Estimated by a model fitted to DFT

According to surrogate r2SCAN+rVV10, a cubic Th(111)/hexagonal Ti<sub>5</sub>Si<sub>3</sub>(0001) stack has an ideal work of separation (W<sub>sep</sub>) of 2.75 J m-2.

According to surrogate r2SCAN+rVV10, a tetragonal HfSiS(001)/monoclinic ZnV<sub>2</sub>O<sub>6</sub>(10-1) stack (remark: this method failed a lab check: work of separation) has an ideal work of separation (W<sub>sep</sub>) of 0.37 J m-2.

According to surrogate r2SCAN+rVV10, a rhombohedral PtCoO<sub>2</sub>(01-12)/cubic PaIr<sub>3</sub>(110) stack has an ideal work of separation (W<sub>sep</sub>) of 2.92 J m-2.

According to surrogate r2SCAN+rVV10, a tetragonal Cr<sub>5</sub>B<sub>3</sub>(112)/cubic K(111) stack has an ideal work of separation (W<sub>sep</sub>) of 1.51 J m-2.